ML-r2SCAN+rVV10 with HSE06 band edges predicts that a film of NbSb<sub>2</sub> (20-1) on TlI (010) (remark: this method failed a lab check) has a hole barrier of 0.85 eV. ML-r2SCAN+rVV10 with HSE06 band edges gives a film of Cu<sub>3</sub>Sn (001) on CdSiAs<sub>2</sub> (110) (remark: this method failed a lab check) a hole barrier of 0.73 eV. ML-r2SCAN+rVV10 with HSE06 band edges gives a film of Ti<sub>5</sub>Se<sub>4</sub> (100) on WSe<sub>2</sub> (0001) (remark: this method failed a lab check) a hole barrier of 1.04 eV. ML-r2SCAN+rVV10 with HSE06 band edges predicts that Pa-3 CuS2(110) on P63/mmc K3P(10-10) (remark: this method failed a lab check) has a hole barrier of 0.25 eV. ML-r2SCAN+rVV10 with HSE06 band edges gives a film of MoP (0001) on SiGe (110) (remark: this method failed a lab check) a hole barrier of 0.21 eV. ML-r2SCAN+rVV10 with HSE06 band edges predicts that a film of Cu (100) on AlF<sub>3</sub> (11-20) (remark: this method failed a lab check) has a hole barrier of 8.23 eV. ML-r2SCAN+rVV10 with HSE06 band edges predicts that a film of ZrB<sub>12</sub> (110) on InSb (100) (remark: this method failed a lab check) has a hole barrier of 0.14 eV. ML-r2SCAN+rVV10 with HSE06 band edges predicts that Cmcm CaAg(001) on Fm-3m PbS(110) (remark: this method failed a lab check) has a hole barrier of 0.78 eV. ML-r2SCAN+rVV10 with HSE06 band edges predicts that a film of TiAl (110) on Y<sub>2</sub>Ti<sub>2</sub>O<sub>7</sub> (110) (remark: this method failed a lab check) has a hole barrier of 3.90 eV. ML-r2SCAN+rVV10 with HSE06 band edges gives Fm-3m Ag(110) on R-3m RbLaS2(0001) (remark: this method failed a lab check) a hole barrier of 0.45 eV. ML-r2SCAN+rVV10 with HSE06 band edges predicts that a film of RuAl (100) on ScAuSn (110) (remark: this method failed a lab check) has a hole barrier of -0.16 eV. ML-r2SCAN+rVV10 with HSE06 band edges gives a film of Fe (110) on cubic ZrO<sub>2</sub> (111) (remark: this method failed a lab check) a hole barrier of 3.69 eV. ML-r2SCAN+rVV10 with HSE06 band edges gives a film of HoRh (110) on PbS (100) (remark: this method failed a lab check; 4f levels left out) a hole barrier of 0.64 eV. ML-r2SCAN+rVV10 with HSE06 band edges predicts that P42/mnm V8N(100) on R-3m CdCN2(01-12) (remark: this method failed a lab check) has a hole barrier of 2.17 eV. ML-r2SCAN+rVV10 with HSE06 band edges predicts that a film of Hf<sub>2</sub>S (10-12) on SrS (100) (remark: this method failed a lab check) has a hole barrier of 3.21 eV. ML-r2SCAN+rVV10 with HSE06 band edges predicts that a film of MoP (10-10) on Ba<sub>3</sub>P<sub>2</sub>O<sub>8</sub> (0001) (remark: this method failed a lab check) has a hole barrier of 1.13 eV. ML-r2SCAN+rVV10 with HSE06 band edges gives a film of Au (100) on SrAgP (0001) (remark: this method failed a lab check) a hole barrier of -0.22 eV. ML-r2SCAN+rVV10 with HSE06 band edges gives a film of Pt<sub>3</sub>Si (10-1) on Ba<sub>2</sub>HfS<sub>4</sub> (001) (remark: this method failed a lab check) a hole barrier of 1.89 eV. ML-r2SCAN+rVV10 with HSE06 band edges gives a film of Ir (110) on BP (111)B, fit 2 (remark: this method failed a lab check) a hole barrier of 0.78 eV. ML-r2SCAN+rVV10 with HSE06 band edges gives a film of CoSn<sub>2</sub> (110) on Ca<sub>3</sub>SnO (100) (remark: this method failed a lab check) a hole barrier of -0.40 eV. ML-r2SCAN+rVV10 with HSE06 band edges predicts that a film of Pt<sub>2</sub>Si (101) on ZnAl<sub>2</sub>Te<sub>4</sub> (100) (remark: this method failed a lab check) has a hole barrier of 0.68 eV. ML-r2SCAN+rVV10 with HSE06 band edges gives a film of FeAl<sub>3</sub>Si<sub>2</sub> (001) on KTaO<sub>3</sub> (100) (remark: this method failed a lab check) a hole barrier of 3.70 eV. ML-r2SCAN+rVV10 with HSE06 band edges predicts that C2/m TaSb2(20-1) on P63mc AlN(11-20) (remark: this method failed a lab check) has a hole barrier of 2.79 eV. ML-r2SCAN+rVV10 with HSE06 band edges predicts that P6/mmm YCo5(0001) on P-3m1 HfSe2(0001) (remark: this method failed a lab check) has a hole barrier of 0.85 eV.